Approximate values: calculated results with some random noise added.

For substitutional Be on the Al or In site at the In0.5Al0.5As/InP(001) heterointerface (incorporated dose: 1.43x10^14 at/cm2), the segregation energy E_seg from the In0.5Al0.5As interior at the approximate DFT (r2SCAN) level of theory is about -0.04 eV.
For the In0.625Al0.125Ga0.25As/In0.25Ga0.75As0.25Sb0.75 interface on In0.75Al0.25As(001), approximate HSE06 with spin–orbit coupling gives the hole barrier from the first layer into the second layer as -0.66 eV.
Based on approximate r²SCAN with HSE06 band edges, the electron barrier height for the interface between Zr2Si and 3C-SiC(100) (remark: this method failed its lab check) is estimated at 0.3 eV.
In approximate DFT (r2SCAN), the diffusion activation energy Q associated with diffusion of the Si_{Co}-Va_{Co} complex in hcp Co is about 2.9 eV.
The short answer is that the approximate hybrid DFT (HSE06) metastable E_CBM - E(3-/2-) for a Be–vacancy defect pair (Be_{In}–Va_{In}) in InP (remark: Be_In–v_In can rearrange into a lower defect) is about 0.15 eV.
In approximate DFT (r2SCAN), the binding energy of the complex (Be_{Al}^{-} + Te_{As}^{+} → (Be_{Al}–Te_{As})^{0}, isolated defects minus complex) associated with Be on Al's site next to Te on As's site in zinc-blende AlAs (F-43m) is 0.72 eV.
Approximate r²SCAN with HSE06 band edges predicts the hole barrier height for the interface between AuGa2 and ZnTe(110) (remark: this method failed a lab check: a barrier's change between two contacts on one III–V crystal; this method failed a lab check: a barrier's change between two nitrides or other such compounds on Si or Ge) to be 0.88 eV.
Note that the approximate DFT (r2SCAN) segregation energy normalized by the number of defects for a Σ9(221) boundary in molybdenum with sulfur segregated to interstitial site 3 is -2.56 eV.
The approximate DFT (r2SCAN) prediction for the three-dimensional migration energy of Ge_{i} migration in bixbyite Sc2O3 (q=+4) is about 1.89 eV.
Approximate r²SCAN+rVV10 with HSE06 band edges | a trigonal La2O3(0001)/tetragonal AgAuF4(112) junction | hole barrier from the film into the substrate | 0.36 eV
In the case of a F–vacancy defect pair (F_{O}–Va_{O}) in A-type La2O3, the binding energy of the complex (F_{O}^{-} + Va_{O}^{2-} → (F_{O}–Va_{O})^{3-}, isolated defects minus complex) from approximate PBE0 is about 0.33 eV.
In approximate DFT (r2SCAN), the segregation energy E_seg from the InP interior associated with substitutional Si on the Al or In site at the In0.5Al0.5As/InP(001) heterointerface (incorporated dose: 0.72x10^14 at/cm2) is -0.12 eV.
When a Ca–N defect pair (Ca_{Zr}–N_{O}) in m-ZrO2 (remark: Ca_Zr–N_O(+5) may not be converged) is treated with approximate DFT (r2SCAN), the E(3+/5+) - E_VBM is -0.65 eV.
